Values estimated by a neural network for known or invented materials (not calculations):

1. InTa3(PO4)6 (space group Pc): ML-r2SCAN meta-GGA estimated band gap 4.2 eV
2. PtBi on AlGaAs2(001): ML-r²SCAN with HSE06 band edges (remark: this method failed a lab check) n-SBH 1.0 eV